Approximate values from a learned model for real and hypothetical materials.

[ML-r2SCAN+rVV10] K₄SrCr₃F₁₂ [R3̄, rhombohedral]: ferromagnetic stabilization energy relative to the lowest competing magnetic order = 0 meV per magnetic atom